SrZn$_2$O$_3$ [Immm, #71], $\mathrm{H_{i}}$; an ML model of the study of a defect (r2SCAN, against HSE06's band edges) (remark: further charges may be stable); defect's formation energy in mid-gap, under the growth that favours it: 0.66 eV
a-TaHfYO$_x$ (Ta:Hf:Y = 42:42:16); ML-r2SCAN+rVV10 (remark: a learned potential made the glass); formation energy: -3.45 eV/atom
Ba$_3$Pt$_4$Sb$_4$ [Immm, #71], (105) slab; ML-r2SCAN+rVV10; work function: 3.48 eV
BaLaCuGePb [I$\bar{4}$m2, #119]; ML-r2SCAN+rVV10; formation energy: -0.59 eV/atom
cubic PbS(110) with a cubic Li$_3$NbO$_4$(110) overlayer; ML-r2SCAN+rVV10 with HSE06 band edges; valence offset (film less substrate): -3.07 eV
a-ZrAlHfO$_x$ (Zr:Al:Hf = 49:28:23); ML-r2SCAN with HSE06's shift (remark: a learned potential made the glass; this method failed a lab check); predicted Tauc gap: 5.29 eV
Mn$_2$Pd$_9$Ag [P4/mmm, #123], $\mathrm{Mn_{i}}$ diffusion, path: the easiest; ML-r2SCAN on a learned potential's paths; migration barrier: 1.04 eV
a-SiNaBaPO$_x$ (Si:Na:Ba:P = 69:21:5:5); ML-r2SCAN+rVV10 (remark: a learned potential made the glass); density: 2.49 g/cm³
Ba$_3$AgNbO$_6$ [R$\bar{3}$c, #167], (10$\bar{1}$4) slab; ML-r²SCAN; ionization potential: 3.37 eV
HgIn$_4$As$_4$Se [R3m, #160], $\mathrm{Li_{Hg}}$, in the growth that favours it most; ML-r2SCAN+rVV10 with HSE06 band edges (remark: further charges may be stable); formation energy with Fermi level in mid gap: 0.87 eV
La$_4$CuO$_7$ [C2/m, #12], (010) slab, from the bulk band edges; ML-r²SCAN; ionization potential: 3.83 eV
MnPt$_3$Al$_2$ [Imma, #74], (011) slab; ML-r²SCAN; work function: 4.46 eV